{"formula": "amorphous Hf50Ba45Al5 oxynitride with 40% N", "xc": "ML-r²SCAN+rVV10", "remark": "a learned potential made the glass", "E [GPa]": 71}